O8Si3Sr2 (space group #4) by ML-DFT-r2SCAN => effective mass of holes 13.0 m₀
Ba2F2Te (space group #8) by ML-r2SCAN+rVV10 => effective mass of holes 1.31 m₀
(10-1)-oriented BGa3N4 surface (space group #8) by ML-DFT-r2SCAN => surface energy 1.45 J/m2
monolayer WSSe (Se side down) supported on Hf (0001) by ML-r2SCAN+rVV10 => unrelaxed work of separation W_sep 1.66 J/m2
(110)-oriented AsPd3 surface (space group #221) by ML-DFT-r2SCAN => work function φ 4.70 eV
film of rhombohedral BaNiF6 (11-20) on cubic PbTe (110) by ML-r2SCAN+rVV10 with HSE06 band edges => valence band offset of the film with respect to the substrate -3.84 eV
(Hg,Na)Ox-inserted amorphous SiO2/HfO2 (inserted cations: 50% Hg, 50% Na) by ML-DFT-r2SCAN (remark: a learned potential made the glass; this method failed a lab check; the HfO2 is largely crystalline) => threshold-voltage change (ΔVTH) -1.296 V
lithium cobalt platinum sulfide (LiCoPtS4) (space group #74), Pt-site vacancy, in the growth limit that most favours this defect by ML-r2SCAN+rVV10 with HSE06 band edges (remark: further charges may be stable) => defect formation energy with EF halfway between the VBM and CBM 2.96 eV
(310)-oriented Cs3Nb9S18Sb surface (space group #58) by ML-r2SCAN+rVV10 => surface energy 0.54 J/m2
Sc2O3 (space group Ia-3), interstitial O by ML-DD-RSH-CAM (remark: further charges may be stable) => transition level ε(+1/0) measured from the VBM 1.80 eV
NiB3O3(OH)5·H2O (space group #2) by ML-DFT-HSE06 => predicted energy gap 6.04 eV
AcCa2InN5V (space group #2) by ML-DFT-r2SCAN => ion-clamped dielectric constant 6.44